Surrogate-model predictions for materials that may not exist (not first-principles results).

monoclinic Au11CaSi (No. 12) by ML-DFT-r2SCAN -> reflectance (650 nm) 71.8 %
Sc3RhZr3Si2 (P-62m) by ML-DFT-r2SCAN -> universal anisotropy index 0.45
rhombohedral Be3Se2 (No. 166) by ML-DFT-r2SCAN -> density 3.78 g/cm³
monoclinic Ag3Sb2Se4 (No. 12) by ML-r2SCAN+rVV10 -> interband ε2 (1 eV) 10.3
rhombohedral BiMgO3 (No. 167) by ML-DFT-r2SCAN -> reflectance (450 nm) 18.6 %
monoclinic Pt3Pd2B2 (No. 12) by ML-DFT-r2SCAN -> Debye temperature of the mean phonon frequency 417 K
trigonal Sc3HfP4 (No. 156) by ML-DFT-r2SCAN (remark: probably metallic, and in good metals electrons carry most of the heat) -> minimum lattice thermal conductivity 1.14 W/(m K)
cubic InNiPtZr (No. 216) by ML-DFT-r2SCAN -> reflectance (dip in reflectance) 38.8 %
tetragonal Al3Co2 (No. 139) by ML-OFR2 -> lead of parallel spins over the best other order 5 meV per magnetic atom
tetragonal GaCa2O3Cl (No. 129) by ML-DD-r2SCANH with spin-orbit coupling -> excess of the least direct gap over the band gap by DD-r2SCANH 0.230 eV
tetragonal Ag4FeCd2Ce2F19 (No. 82) by ML-r2SCAN+U shifted to the HSE06 gap -> birefringence at 589 nm 0.158
Ni2SnBi (P-6m2) by ML-DFT-r2SCAN -> elastic constant (C12) 96 GPa
triclinic Al2ZnAu8 (No. 2) by ML-DFT-r2SCAN -> states at the Fermi level 0.228 per eV per atom
Ba4PdSi3 (Pmm2) by ML-DFT-r2SCAN -> absorption of a small sphere in water (400 to 700 nm) 16.7 μm²/μm³
tetragonal PdRh3Al2Sb4 (No. 115) by ML-DFT-r2SCAN -> unscreened plasma energy of free electrons 4.18 eV
rhombohedral Ag3Cs3Sb2 (No. 166) by ML-r2SCAN+rVV10 -> hole mass (in the ab plane) 1.17 m_e